Properties predicted by machine learning for materials that may not exist (not calculations).

formula & theory & remark & ideal work of separation (W_sep) [J/m2] \\
\hline
FeGa3(001) deposited on InP(100), lattice match 2 & ML-r²SCAN+rVV10 & this method failed a lab check & 2.34 \\
Pm-3m CsCl(110) on P4/nmm PbBrF(001) & ML-r²SCAN+rVV10 & this method failed a lab check & 0.23 \\
Re(0001) deposited on Ra(100) & ML-r²SCAN+rVV10 & this method failed a lab check & 1.73 \\
Cu6Sn5(001) deposited on Nb2Se9(001) & ML-r²SCAN+rVV10 & this method failed a lab check & 0.98 \\